Estimated by a model fitted to DFT

## tetragonal tin dioxide (SnO₂) [P4₂/mnm], Sᵢ diffusion, rutile, -2 charge state
surrogate DFT-r2SCAN results
migration barrier: 0.47 eV